Machine-learning estimates, not calculations

- Cr(110) on Y2SiO5(−111) (X2 oxyorthosilicate structure): surrogate r2SCAN+rVV10 (remark: this method failed a lab check: a work of adhesion's change between two substrates) work of separation 1.64 J m-2
- orthorhombic NaAlF4(010)/tetragonal Cu2ZnSnS4(100) interface: surrogate r2SCAN+rVV10 work of separation 0.18 J m-2
- hexagonal Sr3GaN3(0001)/monoclinic MgGeO3(11-1) interface: surrogate r2SCAN+rVV10 work of separation 1.74 J m-2
- tetragonal Mo2N(001)/tetragonal CrO2(100) interface: surrogate r2SCAN+rVV10 work of separation 2.81 J m-2